Surrogate-model predictions

compound  symmetry  case  method  remark  result
hexagonal GaN  -  La-on-Ga substitution and the C-on-N substitution on neighbouring sites  surrogate HSE06  shallow levels aren't counted  thermodynamic +5/+3 level above the valence band 0.23 eV
bixbyite In2O3  Ia-3  nearest-neighbour pair of a single F atom replacing O and a single Be atom replacing In  ML-HSE06  -  reaction energy gain for Be_In(-1) + F_O(+1) → Be_In–F_O(0) 0.9 eV
polar orthorhombic HfO2  -  Nb at a Hf site paired with a N_i interstitial  ML-HSE06  -  binding energy, neutral complex from neutral partners 1.84 eV
α-Al2O3  -  Ti occupying one Al site in the first coordination shell of the Li_Al substitutional defect  estimated HSE06  -  binding energy (positive if they attract) (Li_Al(+1) + Ti_Al(+1) → Li_Al–Ti_Al(+2)) -0.01 eV